(013̄)-oriented Y₄Sb₂O₁₁ surface (space group P1̄), from the bulk band edges; ML-HSE06; valence band maximum below the vacuum level: 7.60 eV
zinc yttrium oxide (Zn₃Y₂O₆) (space group I4/mmm), phosphorus atom occupying an oxygen lattice site (P_O); ML-r2SCAN with HSE06 band edges (remark: further charges may be stable); ε(−1/0) − Ev: 1.79 eV
SrSnN2 (space group R-3m), Sr on Sn's site; ML-r2SCAN with HSE06 band edges (remark: further charges may be stable); ε(0/+1) − Ev: 0.46 eV
a-SiAlTiOx (Si:Al:Ti = 62:27:11); ML-r2SCAN (remark: a learned potential made the glass); estimated gap with tail states: 3.19 eV
monolayer ZrNCl on W(111); ML-r2SCAN+rVV10 with HSE06 band edges (remark: this method failed a lab check); Ec − EF at the interface: -0.07 eV
monolayer PtSe2 on CuZn(110); ML-r2SCAN+rVV10; ideal work of separation (unrelaxed): 0.92 J/m2
Ba(AsF₆)F (space group P1̄), strontium atom occupying a barium lattice site (Sr_Ba); ML-r2SCAN with HSE06 band edges (remark: further charges may be stable); ε(0/+1) − Ev: 1.17 eV
lutetium hafnium oxide (Lu₈Hf₆O₂₃) (space group P1); ML-r2SCAN, quasi-harmonic to first order; mean linear thermal expansion coefficient at 300 K from r2SCAN: 6.9 ×10⁻⁶ K⁻¹
Y-Mg-Ga compound YMg₂Ga₂ (space group I4/mmm); ML-r2SCAN; estimated band gap: 0.00 eV
strontium nickel platinum oxide (Sr₂NiPtO₆) (space group I4/m); ML-HSE06; estimated band gap: 0.00 eV
ZnTe/In₀.₆₈₇₅Ga₀.₃₁₂₅As₀.₄₃₇₅Sb₀.₅₆₂₅ heterojunction, (110) orientation, at the in-plane lattice constant of GaSb; ML-HSE06 + SOC (remark: this method failed a lab check); conduction band offset Ec(In₀.₆₈₇₅Ga₀.₃₁₂₅As₀.₄₃₇₅Sb₀.₅₆₂₅) − Ec(ZnTe): -1.15 eV
InSi2GeTe6PS (space group P1); ML-r2SCAN+rVV10; conduction-band effective mass: 0.49 mₑ
copper magnesium selenide (CuMgSe₂) (space group I4̄2d); ML-PBEsol; shear modulus G: 10.1 GPa
MgNi₂(PO₄)₂ (space group P1); ML-r2SCAN+U; hole effective mass: 9.9 mₑ
hafnium niobium vanadium carbide (Hf₉NbV₂₄C₂) (space group P4/mmm); ML-r2SCAN; estimated band gap: 0.00 eV
Fe5IrPt4 (space group Pmmm); ML-r2SCAN, quasi-harmonic to first order; mean linear thermal expansion coefficient at 300 K from r2SCAN: 10.0 ×10⁻⁶ K⁻¹
CaMgGe (space group Pnma), (130) surface, from the bulk band edges; ML-r2SCAN; valence band maximum below the vacuum level: 3.23 eV
iridium bismuth oxide (IrBiO₆) (space group P2₁/c), neutral oxygen monovacancy (V_O), O-rich; ML-r2SCAN; energy of formation: 0.37 eV
amorphous SiO₂/HfO₂ with a mixed-oxide dipole layer (75% Ag, 25% Sr); ML-r2SCAN (remark: a learned potential made the glass; this method failed a lab check; the HfO2 is largely crystalline); ΔVT: -1.058 V
C₃₀H₄₁KO₆Si (space group R3m); ML-r2SCAN; high-frequency dielectric constant: 2.44
MAX-phase Ti₂GaN, nitrogen hopping between interstitial positions, path: the easiest; ML-r2SCAN on a learned potential's paths; diffusion barrier: 1.28 eV
non-crystalline Al₀.₆₄Y₀.₂₈Ca₀.₀₈OxNy (N/(N+O) = 0.45); ML-r2SCAN (remark: a learned potential made the glass); static relative permittivity εr: 13.2
Mo2W (space group P-3m1), (0001) surface; ML-r2SCAN; workfunction: 3.89 eV
Sc₆Si₂AgSb₃ (space group P321); ML-r2SCAN; incompressibility: 79 GPa